ML-r2SCAN+U and HSE06 predicts that Cs2CrH4F10 [#14] has a highest polar longitudinal frequency of 3247 cm-1.
ML-r2SCAN+rVV10 and r2SCAN gives SrBr2 [R-3m] a highest polar longitudinal frequency of 190 cm-1.
ML-r2SCAN and r2SCAN+rVV10 gives In3PTe3 [#31] a highest polar longitudinal frequency of 318 cm-1.
ML-r2SCAN+rVV10 and r2SCAN predicts that Sn2Se3O10F4 [P21/c] has a highest polar longitudinal frequency of 975 cm-1.
ML-r2SCAN and r2SCAN+rVV10 gives Cs2La3Al2In3F17 [C2] a highest polar longitudinal frequency of 653 cm-1.
ML-DFT (r2SCAN) predicts that Bi6O8Se [#148] has a highest polar longitudinal frequency of 595 cm-1.
ML-r2SCAN+U and HSE06 gives NiP2TeO9 [#62] a highest polar longitudinal frequency of 1264 cm-1.
ML-DFT (r2SCAN) gives Sr2ZrSnO6 [#12] a highest polar longitudinal frequency of 749 cm-1.
ML-r2SCAN+U and HSE06 gives CoCrF6 [#148] a highest polar longitudinal frequency of 679 cm-1.
ML-DFT (r2SCAN) gives Y2Hf4O11 [#15] a highest polar longitudinal frequency of 767 cm-1.
ML-DFT (r2SCAN) gives CsSr3YO6 [R-3c] a highest polar longitudinal frequency of 559 cm-1.
ML-DFT (r2SCAN) gives CdScO(AsO4) [C2/c] a highest polar longitudinal frequency of 881 cm-1.
ML-DFT (r2SCAN) gives Sr2InRuO6 [#8] a highest polar longitudinal frequency of 742 cm-1.
ML-r2SCAN+U and HSE06 predicts that CsCr3O8 [#12] has a highest polar longitudinal frequency of 1067 cm-1.
ML-r2SCAN and HSE06 gives Y2MoSO8 [#65] a highest polar longitudinal frequency of 1067 cm-1.
ML-r2SCAN+rVV10 and r2SCAN gives Sr2As7I [#198] a highest polar longitudinal frequency of 262 cm-1.
ML-DFT (r2SCAN) predicts that Ca3Nb4O12Cl2 [#147] has a highest polar longitudinal frequency of 896 cm-1.
ML-r2SCAN+U+rVV10 and HSE06 gives La2Ce2ZrBr14 [#164] a highest polar longitudinal frequency of 224 cm-1.
ML-r2SCAN+rVV10 and r2SCAN gives ZrP2O6F2 [#164] a highest polar longitudinal frequency of 1288 cm-1.
ML-DFT (r2SCAN) gives Pb5Mo3Ru2O15 [Cm] a highest polar longitudinal frequency of 852 cm-1.
ML-r2SCAN+rVV10 and r2SCAN gives P2O3 [#14] a highest polar longitudinal frequency of 1106 cm-1.
ML-r2SCAN+U and HSE06 predicts that Ta4Ni10Te14P6O21 [#2] has a highest polar longitudinal frequency of 1100 cm-1.
ML-DFT (r2SCAN) gives RbAsO2 [Pbcm] a highest polar longitudinal frequency of 824 cm-1.
ML-r2SCAN+rVV10 and r2SCAN gives ordered WTe0.5Se1.5 [#156] a highest polar longitudinal frequency of 303 cm-1.